formula; space group; system; functional; remark; result
PbMn(CO₃)₂; R-3; (10-14) surface, from the bulk band edges; ML-r²SCAN+U; -; ionization potential 6.00 eV
tantalum pentoxide (110)–osmium(0001) interface; -; -; ML-r²SCAN+rVV10 with HSE06 band edges; -; electron barrier 1.94 eV
Rb2TaVN4; C2/c; -; ML-DD-r²SCANH with spin-orbit coupling; -; predicted band gap 2.89 eV
Rb₂K₃TlI₆; C2/m; -; ML-r²SCAN+rVV10; -; formation energy -1.52 eV/atom
Rb₃As₄OI₂Cl₄F₇; P1; -; ML-DFT-HSE06; -; static dielectric constant 6.7
BaBeO2; P3m1; Ba and Be on each other's sites, charge: 0; ML-DFT-r2SCAN; -; energy to exchange two nearby atoms 3.60 eV
CaMn₃O₇; P6₃; -; ML-DFT-r2SCAN; -; predicted band gap 2.07 eV
Ag2S; Fm-3m; -; ML-DFT-r2SCAN; -; electronic permittivity 7.50
3C-SiC(110) contacted by NbRh₃; -; -; ML-DFT-r2SCAN; -; interface energy 1.89 J/m²
Ga₂TiO₅; Pnma; chromium dopant on a gallium site (CrGa); an ML model of the study of a defect (r²SCAN, against HSE06's band edges, with one trapped carrier's self-interaction removed); further charges may be stable; defect's formation energy in mid-gap, under the growth that favours it 0.14 eV
amorphous Ga₀.₇La₀.₃O₁.₅ deposited on gallium arsenide; -; -; ML-r²SCAN with hybrid band edges; "a learned potential made the glass; this method failed a lab check"; electron barrier 0.79 eV
CaAl₂S₄; R-3m; silicon dopant on an aluminum site (SiAl); an ML model of the study of a defect (r²SCAN+rVV10, against HSE06's band edges); further charges may be stable; defect's formation energy in mid-gap, under the growth that favours it 0.82 eV
Ni₇Ge; P-4m2; -; ML-DFT-r2SCAN; -; plasma frequency 4.24 eV
Ca3V2O8; P21/c; Ca and V on each other's sites, charge: 0; ML-DFT-r2SCAN; -; energy to exchange two nearby atoms 5.11 eV
ZnAlAsTe; R3m; tellurium on the arsenic site (TeAs), under the most favorable growth conditions for the defect; ML-r²SCAN+rVV10 with HSE06 band edges; further charges may be stable; formation energy with Fermi level in mid gap 0.39 eV
hexagonal Ti₂AlC(0001)/cubic indium phosphide (110); -; -; ML-r²SCAN+rVV10; this method failed a lab check; work of separation 3.13 J/m²
Ga₂AsSb(001) contacted by iridium ditelluride; -; -; ML-r²SCAN with HSE06 band edges; this method failed a lab check; electron barrier 0.29 eV
U₉O₁₇; P4₂/mnm; -; ML-DFT-HSE06; -; predicted band gap 1.08 eV
trigonal tantalum hemicarbide (01-11)/cubic yttrium antimonide (100); -; -; ML-r²SCAN+rVV10; this method failed a lab check; work of separation 1.94 J/m²
CdMgSe (31.25% Cd)/In₀.₆₂₅Al₀.₂₅Ga₀.₁₂₅As heterojunction grown on InP(110); -; -; ML-HSE06 with spin–orbit coupling; this method failed a lab check; hole barrier from the first layer into the second -1.38 eV
SrHgO₂; P6₃22; -; ML-DFT-r2SCAN; -; hole mass 2.58 m_e
NbPt6Cd; P4/mmm; -; ML-DFT-r2SCAN; -; plasma frequency 3.46 eV
RaF₂; C2/c; -; ML-DFT-r2SCAN; without LO-TO splitting; highest zone-center phonon 286 cm-1
In₀.₈₇₅Ga₀.₁₂₅As₀.₄₃₇₅P₀.₅₆₂₅/Hg₀.₀₆₂₅Zn₀.₉₃₇₅S₀.₁₂₅Te₀.₈₇₅ heterojunction grown on CdS₀.₆₂₅Se₀.₃₇₅(110); -; -; ML-HSE06 with spin–orbit coupling; this method failed a lab check; electron barrier from the first layer into the second 1.05 eV
Rb₃Ac₂UTe₆; C2/m; (010) surface; ML-r²SCAN+rVV10; -; ionization potential 3.25 eV
α-Ga₂O₃(0001) contacted by nickel; -; -; ML-DFT-r2SCAN; -; interface energy 2.04 J/m²
Si₁₃H₁₅N₂O₅AsCr; P-1; -; ML-DFT-HSE06; -; predicted band gap 2.64 eV
LaIr7; Fm-3m; -; ML-DFT-r2SCAN; -; shear modulus 147 GPa
4H-SiC(0001) contacted by NbCrN; -; -; ML-r²SCAN with HSE06 band edges; this method failed a lab check; electron barrier 1.33 eV
Rh solute in Ta at 750 K; -; -; ML-DFT-r2SCAN; -; free energy of segregation to grain boundaries -0.59 eV
Ca3In24Cu4Sn8; Amm2; -; ML-DFT-r2SCAN; -; predicted band gap 0.00 eV
Cu₃NbTe₄; P-43m; manganese dopant on a niobium site (MnNb); ML-r²SCAN+rVV10 with HSE06 band edges; further charges may be stable; transition level above valence band (0/-1) 0.78 eV